Estimates for ideal, clean interfaces

Ga2Se3(010) covered by LiZnP(110) by estimated r²SCAN+rVV10 -> ideal work of separation (W_sep) 1.15 J/m2
Ca3Ti2O7(110) covered by Rb2Se(111) by estimated r²SCAN+rVV10 -> ideal work of separation (W_sep) 0.66 J/m2
V3Sb(111) covered by Nb3Se4(11-20) by estimated r²SCAN+rVV10 -> ideal work of separation (W_sep) 2.18 J/m2
Zn(0001)/Mo2C(111) stack by estimated r²SCAN+rVV10 (remark: this method has passed no lab check, and failed one on pairs that react) -> separation work 2.63 J/m2
P63/mmc Cr2AlC(0001) on R-3m Sb2Te2Se(0001) by estimated r²SCAN+rVV10 (remark: this method failed a lab check: work of separation) -> ideal work of separation (W_sep) 1.92 J/m2
Pd2B(110) covered by Ti3Se4(10-10) by estimated r²SCAN+rVV10 -> ideal work of separation (W_sep) 1.74 J/m2
PbI2(0001) covered by PrHg(111) by estimated r²SCAN+rVV10 (remark: this method failed a lab check: work of separation) -> ideal work of separation (W_sep) 1.11 J/m2
MnIr(110) covered by ScRh3(100) by estimated r²SCAN+rVV10 -> ideal work of separation (W_sep) 4.89 J/m2
Cr3C2(001) covered by PdCu3(110) by estimated r²SCAN+rVV10 -> ideal work of separation (W_sep) 3.76 J/m2
SrSn(010) covered by Zn(0001) by estimated r²SCAN+rVV10 -> ideal work of separation (W_sep) 1.18 J/m2
I4/mcm Hf2Ge(112) on P42/mnm RuO2(101) by estimated r²SCAN+rVV10 -> ideal work of separation (W_sep) 5.2 J/m2
CoAl(110)/MgB2(10−11) stack by estimated r²SCAN+rVV10 (remark: this method has passed no lab check, and failed one on pairs that react) -> separation work 3.32 J/m2
In(101)/Co-terminated CoSi(111) stack by estimated r²SCAN+rVV10 (remark: this method has passed no lab check, and failed one on pairs that react) -> separation work 2 J/m2
CoAl2O4(110) covered by Cu2O(110) by estimated r²SCAN+rVV10 -> ideal work of separation (W_sep) 1.66 J/m2
P6/mmm YGa2(10-11) on P4/mmm CoPt(001) by estimated r²SCAN+rVV10 -> ideal work of separation (W_sep) 3.68 J/m2
CdZnTe2(001) [zincblende (100)] covered by Mo2B(001) by estimated r²SCAN+rVV10 (remark: this method failed a lab check: work of separation) -> ideal work of separation (W_sep) 2.25 J/m2
Cmcm Sr2Ta2O7(010) on I4/mmm Bi2O2Se(103) by estimated r²SCAN+rVV10 -> ideal work of separation (W_sep) 0.63 J/m2
AlB2-type YSi2(11-20) covered by Fe3Al(111) by estimated r²SCAN+rVV10 -> ideal work of separation (W_sep) 3.45 J/m2
PdS2(001) covered by YPd3(110) by estimated r²SCAN+rVV10 (remark: this method failed a lab check: work of separation) -> ideal work of separation (W_sep) 1.52 J/m2
NbSe2(0001) covered by LuRh2(110) by estimated r²SCAN+rVV10 -> ideal work of separation (W_sep) 2.12 J/m2
Ge(100) covered by Co2FeAl(100) by estimated r²SCAN+rVV10 (remark: this method failed a lab check: work of separation) -> ideal work of separation (W_sep) 3.89 J/m2
Gd2BiO2(101) covered by Os(0001) by estimated r²SCAN+rVV10 -> ideal work of separation (W_sep) 2.17 J/m2
Si3Ge(112) [diamond structure (110)] covered by W5Si3(110) by estimated r²SCAN+rVV10 (remark: this method failed a lab check: work of separation) -> ideal work of separation (W_sep) 3.17 J/m2
V2AlC(0001) covered by HfTe3(001) by estimated r²SCAN+rVV10 -> ideal work of separation (W_sep) 2.15 J/m2